Estimates, from a fitted model

Columns: ML-estimated band gap [eV]; ML-estimated θ_D [K]; ML-estimated shear modulus [gigapascals]; ML-estimated heat of formation [eV/atom]; ML-estimated static relative permittivity
Lu3AlO6 | 6.21, 433, 81, -3.79, 12
In2.205Ga0.045Ag0.25Hg0.5Se4 | 1.20, 174, 15.9, -0.55, 14
W0.9Mo0.1O3 | 2.71, 387, 74, -2.16, 71
CaTa2V2O11 | 2.61, 391, 40.8, -2.88, 21
ZrFe3S11P3 | 1.49, 276, 20.9, -0.70, 10
BaAg2SiSe4 | 1.79, 178, 15.9, -0.90, 12
Ge0.4Sn0.6P (C2/m, #12) | 0.59, 275, 32.4, -0.10, 22
ScGa0.95In0.05S3 (Pnma, #62) | 2.48, 304, 24.1, -1.54, 12
SbSeClO3 | 3.28, 228, 16.3, -1.10, 9
Li4CaAs6O18 | 5.13, 460, 39.2, -1.89, 8
La2MgZr0.9Hf0.1O6 | 5.19, 470, 81, -3.68, 26
BaZr2Ag2F14 | 2.23, 246, 16.8, -3.15, 7.7
Al3W0.97Mo0.03O6Cl3 (P6_3/m, #176) | 3.73, 374, 34.7, -2.59, 7.7
Sr2GeS2Se2 | 2.65, 234, 19.4, -1.58, 11
Ba4Cl2Pb3S9 | 1.85, 189, 16.7, -1.44, 17
Ag0.31AsCu2.69S4 | 1.38, 310, 28.9, -0.22, 12
SrPt0.1N1.9 | 1.13, 326, 32.2, -0.58, 13
Cs9ErTe6 | 2.60, 102, 5.7, -1.30, 7.3
SrLi3Al5O10 | 6.65, 631, 59, -3.19, 9
Ba2Ce3In3S11 | 2.02, 252, 25.9, -1.83, 17
Mn2PtS6 | 1.15, 327, 41.8, -0.63, 15
BiI0.34Br0.66 | 0.17, 107, 7.5, -0.43, 24
Tl3P0.97Sb0.03S4 | 2.39, 130, 7.2, -0.45, 23
Lu0.2Sc0.8FeO3 | 1.97, 570, 83, -2.81, 25
AgSb3PbS6 | 1.38, 185, 15.5, -0.30, 68
Y3Ga0.85Al0.15O6 | 5.57, 494, 67, -3.58, 13
Na2Cr4Te7 | 0.34, 181, 17.0, -0.56, 14
Lu2S0.9Se0.1O2 | 4.37, 362, 71, -3.55, 13
Ce3WO7 | 1.96, 368, 57, -3.38, 24
Y4MgTlGa3S13 | 2.66, 282, 25.9, -1.63, 14
Be2MoTeO7 | 4.14, 364, 28.8, -2.13, 9
CsTaMoO6 | 3.25, 303, 39.5, -2.51, 28